Estimated by a model fitted to DFT

diamond cubic Si (Fd-3m), Cl on Si's site next to interstitial K | ML-HSE06 | binding energy of the complex for Fermi level at the conduction band minimum (positive if bound): 1.07 eV
β-gallium oxide (No. 12), Mn–F complex (Mn$_\text{Ga}$–F$_\text{O}$) | ML-estimated HSE06 | binding energy of the complex for (F$_\text{O}$-Mn$_\text{Ga}$)$^{3+}$ from F$_\text{O}^{+}$ + Mn$_\text{Ga}^{2+}$ (positive if bound): -0.92 eV
α-Al2O3 (R-3c), Ba on Al's site next to Ca on Al's site | ML-estimated HSE06 | binding energy of the complex for (Ba$_\text{Al}$-Ca$_\text{Al}$)$^{0}$ from Ba$_\text{Al}^{+}$ + Ca$_\text{Al}^{-}$ (positive if bound): 1.12 eV
monoclinic HfO2 (P21/c), Mn on Hf's site next to Ti on Hf's site | ML-estimated HSE06 (remark: shallow levels aren't counted) | transition level ε(0/+) measured from the VBM: 1.09 eV